These calculated values have been blurred a little, so none is exact

Compound & System & Functional & Remark & Pair binding energy for neutral pair from neutral constituents (> 0 is attractive) [eV] \\
\hline
monoclinic HfO$_2$ & Ba–H complex (Ba$_{\mathrm{Hf}}$–H$_{\mathrm{i}}$) & approximate hybrid DFT (HSE06) & the host may rearrange around Ba_Hf(0) & 4.72 \\